Estimates, from a fitted model

Columns: ML-estimated elastic stiffness c_12 [GPa]; ML-estimated volume per atom [Å³]; ML-estimated modulus of rigidity [gigapascals]; ML-estimated compression modulus [gigapascals]; ML-estimated formation enthalpy [eV/atom]
Gd₀.₇₅Ho₀.₂₅: 24.8 32.3 23.0 37.9 -0.09
Fe2.925Ca0.081Mg0.0587Ni0.0103Al1.9Si3O12: 111 9.58 94 178 -2.75
KLa₃: 12.0 45.2 8.7 14.8 0.03
Ti₀.₄₉Ni₁.₅₁: 138 11.63 96 196 -0.46
Tb₀.₁Bi₀.₉TeBr: 16.3 34.0 11.1 23.4 -0.57
Os₀.₈Ni₀.₂: 233 13.46 201 345 0.04
Na₀.₁Cl₀.₉B₃: 42.9 12.05 56 76 -0.53
Dy₀.₀₈Nd₀.₉₂: 24.2 33.8 16.7 33.3 -0.06
Si0.25Ga0.75C: 115 12.31 93 149 0.07
Mo₅As₃ [I4/mcm, #140]: 147 15.62 91 201 -0.25
AlAsS₄: 1.39 24.1 11.7 18.8 -0.58
AgLiO4S: 44.8 12.25 17.1 52 -1.58
CdF6K4: 19.4 18.00 16.7 33.5 -2.83
YAs₂: 55 21.8 44.6 76 -1.05
In₁.₁Pd₀.₉: 88 18.58 40.1 113 -0.60
Hf₀.₉₇V₀.₀₃C₀.₉₄: 105 12.72 189 244 -1.08